Output of a DFT surrogate for real and hypothetical materials (not calculations):

We ran ML-r²SCAN+rVV10 shifted to the HSE06 gap on Bi4As2S3 [Pnma, #62] and found that its refractive index n_c at 589 nm is 5.49.
When Mg2TiMn3Co2O12 [Cm, #8] is calculated with ML-r²SCAN+U, the energy of the lowest non-ferromagnetic order relative to the ferromagnetic state is -9 meV per magnetic atom.
When a RuAl (110)/SnO2 (110) stack is calculated with ML-r²SCAN+rVV10, the interfacial separation is 1.46 Å.
We ran ML-r²SCAN+U on BaNbOF4 [Pca21] and found that its m_h* (∥ c) is 5.8 mₑ.